* Y2W2O7(TeO3)2 in P-1: ML-r2SCAN stiffness matrix element C12 44 GPa
* Y2RuPdSn4 in Amm2: ML-r2SCAN ħω_p,min 2.61 eV
* Ba3MgTa2O9 in P-3m1: ML-r2SCAN bulk modulus 147 GPa
* Pt2Pd5Mn in Pbam: ML-r2SCAN ratio of absorption cross-section to particle volume for a small sphere suspended in water at wavelengths of 700 to 1350 nm 3.00 μm²/μm³
* BaKPS4 in Pc: ML-r2SCAN r2SCAN E_g w/o SOC 2.93 eV
* SrSc2Bi2 in I4/mmm: ML-r²SCAN+rVV10 product of resistivity and electron mean free path along the most favourable axis 33.7 ×10⁻¹⁶ Ω m²
* Sr2Ga3Ge2Sb4 in I-4m2: ML-r²SCAN+rVV10 imaginary part of the dielectric constant due to interband transitions at 0.75 eV 10.0
* La2Si4O11 in P-1: ML-HSE06 estimated E_g^dir 6.85 eV